Estimated by a model fitted to DFT

1. aluminum oxide (Al2O3) (space group C2/m, No. 12), migration of the Ta interstitial, θ-phase, q=+5: estimated r²SCAN migration barrier 2.34 eV